Surrogate-model predictions

compound, functional, remark, interfacial work of separation [J m⁻²]
P63/mmc AuSn(0001) on P63/mmc Re(0001), surrogate r²SCAN+rVV10, -, 2.97
cubic CaS (100) on a cubic RbBr (100) substrate, surrogate r²SCAN+rVV10, -, 0.26
cubic TiIr3 (110) on a hexagonal WB2 (0001) substrate, surrogate r²SCAN+rVV10, -, 6.21
hexagonal Er (0001) on a cubic LaPd3 (111) substrate, surrogate r²SCAN+rVV10, -, 2.98
hexagonal Mg (0001) on a trigonal CaO2H2 (0001) substrate, surrogate r²SCAN+rVV10, this method failed a lab check: work of separation, 0.25
P3121 IrGe4(10-11) on I4/mmm OsAl2(001), surrogate r²SCAN+rVV10, this method failed a lab check: work of separation, 2.58
tetragonal AgYTe2 (101) on an orthorhombic Ag5SbS4 (110) substrate, surrogate r²SCAN+rVV10, -, 1
cubic Pt (111) on an orthorhombic CuSe2 (010) substrate, surrogate r²SCAN+rVV10, -, 2.01
cubic Nb3Sn (111) on a cubic ScRh3 (100) substrate, surrogate r²SCAN+rVV10, -, 5.01
Pb (001)/TiAl-terminated antiperovskite-structured Ti3AlN (001) interface, surrogate r²SCAN+rVV10, "this method has passed no lab check, and failed one on pairs that react", 1.51
rhombohedral NaErS2 (10-14) on an orthorhombic PdS2 (001) substrate, surrogate r²SCAN+rVV10, -, 0.48
cubic ScRh3 (110) on a cubic AuZn (100) substrate, surrogate r²SCAN+rVV10, -, 3.81
tetragonal Zr2Ni (110) on an orthorhombic RuAl2 (001) substrate, surrogate r²SCAN+rVV10, this method failed a lab check: work of separation, 3.45
hexagonal V2AlC (0001) on a rhombohedral ZnTiO3 (0001) substrate, surrogate r²SCAN+rVV10, this method failed a lab check: work of separation, 3.07
cubic BaF2 (110) on a cubic ScNiSb (110) substrate, surrogate r²SCAN+rVV10, -, 0.99
Fm-3m ScS(100) on P42/mnm MoO2(100), surrogate r²SCAN+rVV10, -, 1.88
Fm-3m ErAs(100) on Fm-3m CsH(100), surrogate r²SCAN+rVV10, this method failed a lab check: work of separation, 0.38
Pb (111)/baryte-structured BaSO4 (100) interface, surrogate r²SCAN+rVV10, this method failed a lab check: a work of adhesion's change between two substrates, 0.37
hexagonal Be (10-11) on a cubic YPd3 (110) substrate, surrogate r²SCAN+rVV10, -, 3.8
P-3m1 ZrTe2(0001) on F-43m LiZnN(100), surrogate r²SCAN+rVV10, this method failed a lab check: work of separation, 0.65
cubic Nb (100) on a tetragonal V3S (100) substrate, surrogate r²SCAN+rVV10, -, 4.62
cubic TiRe (100) on a rhombohedral PtCoO2 (0001) substrate, surrogate r²SCAN+rVV10, -, 6.4
tetragonal Mo2N (001) on a rhombohedral LaCuO2 (01-12) substrate, surrogate r²SCAN+rVV10, this method failed a lab check: work of separation, 1.45
cubic YRh2 (111) on a cubic HoTl (111) substrate, surrogate r²SCAN+rVV10, -, 3.53
P63/mmc Hf(0001) on I4/mcm Co2B(211), surrogate r²SCAN+rVV10, -, 5.16
cubic Na2Se (111) on a trigonal ThCu2P2 (0001) substrate, surrogate r²SCAN+rVV10, -, 0.48
cubic Ac (111) on a hexagonal SrPd5 (0001) substrate, surrogate r²SCAN+rVV10, -, 3.96
Im-3m Ta(110) on P6/mmm LaGa2(10-12), surrogate r²SCAN+rVV10, -, 2.84
tetragonal Ta2B (101) on a monoclinic Hf2Te (001) substrate, surrogate r²SCAN+rVV10, -, 2.62
orthorhombic PdSi (011) on an orthorhombic Ag2BaSnSe4 (010) substrate, surrogate r²SCAN+rVV10, this method failed a lab check: work of separation, 0.97
rhombohedral LaAlO3 (01-12) on a TiO2 (112) (I41/amd) substrate, surrogate r²SCAN+rVV10, -, 1.93
trigonal SiO2 (01-11) on an orthorhombic RuAl2 (111) substrate, surrogate r²SCAN+rVV10, -, 2.36